Values estimated by a neural network (not calculations)

We ran ML-r²SCAN on the (102) surface of Sc4Co5Al (P4/mmm) and found that its surface energy σ is 2.1 J m⁻².
We ran ML-r²SCAN on a (010)-oriented surface of Al2Si4O11 (P-1) and found that its surface energy σ is 0.5 J m⁻².
When a (11-26)-oriented surface of Li2ZrMoO6 (R3) is calculated with ML-GGA-PBEsol, the surface energy σ is 1.0 J m⁻².
When a (210)-oriented surface of TaNbW4Mo2 (P-4m2) is calculated with ML-r²SCAN, the surface energy σ is 3.5 J m⁻².
When a (111)-oriented surface of BaTe2Si2O7 (C2/c) is calculated with ML-r²SCAN+U, the surface energy σ is 0.5 J m⁻².
When the (010) surface of Na2Lu4Si9ON16 (Cm) is calculated with ML-r²SCAN, the surface energy σ is 2.0 J m⁻².
When a (132)-oriented surface of TiTa3W4 (Immm) is calculated with ML-r²SCAN, the surface energy σ is 3.0 J m⁻².
We ran ML-r²SCAN on the (111) surface of Mg6ReO8 (Fm-3m) and found that its surface energy σ is 1.8 J m⁻².